Surrogate-model predictions

hexagonal AuSn(10$\bar{1}$0)/rhombohedral Bi$_{3}$Se$_{4}$(0001) junction; estimated r2SCAN+rVV10; work of separation: 0.47 J/m²
WSi-terminated W$_{5}$Si$_{3}$(110) (W5Si3 type) with an Ir(001) overlayer; estimated r2SCAN+rVV10 (remark: this method has passed no lab check, and failed one on pairs that react); work of separation: 5.81 J/m²
Fm-3m Al(111) on P-3m1 Rb2PtC2(10-10); estimated r2SCAN+rVV10 (remark: this method failed a lab check: work of separation); work of separation: 0.38 J/m²
Pm-3m HoTl(100) on Fm-3m Au(110); estimated r2SCAN+rVV10; work of separation: 3.54 J/m²
tetragonal Nb$_{3}$Si(100)/orthorhombic AlGaN$_{2}$(100) [wurtzite (11-20)] junction; estimated r2SCAN+rVV10 (remark: this method failed a lab check: work of separation); work of separation: 3.05 J/m²
Sr(001) on V2C(111) (ζ-Fe2N structure); estimated r2SCAN+rVV10 (remark: this method has passed no lab check, and failed one on pairs that react); work of separation: 1.83 J/m²
Fd-3m ScNi2(111) on F-43m BeS(110); estimated r2SCAN+rVV10 (remark: this method failed a lab check: work of separation); work of separation: 1.43 J/m²
ZrO$_{2}$(100) (polar orthorhombic hafnia structure) with a Pb(111) overlayer; estimated r2SCAN+rVV10 (remark: this method failed a lab check: a work of adhesion's change between two substrates); work of separation: 0.45 J/m²
D88 Ti$_{5}$Si$_{3}$(0001)/hexagonal Li$_{3}$As(10$\bar{1}$0) junction; estimated r2SCAN+rVV10 (remark: this method failed a lab check: work of separation); work of separation: 1.63 J/m²
cubic Ba$_{3}$SnO(100)/orthorhombic Rh$_{2}$O$_{3}$(100) junction; estimated r2SCAN+rVV10 (remark: this method failed a lab check: work of separation); work of separation: 2.91 J/m²
Pm-3m TlCl(110) on R3c BiAlO3(11-20); estimated r2SCAN+rVV10; work of separation: 0.77 J/m²
cubic FeNi$_{3}$(100)/hexagonal Ho(10$\bar{1}$0) junction; estimated r2SCAN+rVV10; work of separation: 3.84 J/m²
Zr-terminated SrZrO$_{3}$(101) (orthorhombic perovskite type) with an Y(0001) overlayer; estimated r2SCAN+rVV10 (remark: this method failed a lab check: a work of adhesion's change between two substrates); work of separation: 1.73 J/m²
orthorhombic CoGe$_{2}$(201)/CrB-type TaB(111) junction; estimated r2SCAN+rVV10; work of separation: 3.22 J/m²
O-terminated PdCoO$_{2}$(0001) (delafossite type) with a Sn(100) overlayer; estimated r2SCAN+rVV10 (remark: this method has passed no lab check, and failed one on pairs that react); work of separation: 2.57 J/m²
ScPO$_{4}$(100) (zircon type) with a Na(110) overlayer; estimated r2SCAN+rVV10 (remark: this method failed a lab check: a work of adhesion's change between two substrates); work of separation: 0.65 J/m²